ML-DFT (r2SCAN) gives Ti1 Zn12 (space group I4/mmm, tetragonal) a ρ$_{0}$ × λ of 17.6 ×10⁻¹⁶ Ω m².
ML-DFT (r2SCAN) gives Al1 Ir5 (space group P2$_{1}$/m, monoclinic) a ρ$_{0}$ × λ of 10.7 ×10⁻¹⁶ Ω m².
ML-DFT (r2SCAN) gives Bi1 Ge1 Ni6 (space group Pmm2, orthorhombic) a ρ$_{0}$ × λ of 11.0 ×10⁻¹⁶ Ω m².
ML-DFT (r2SCAN) gives Ca2CuAl7 (space group P-4m2) a ρ$_{0}$ × λ of 23.2 ×10⁻¹⁶ Ω m².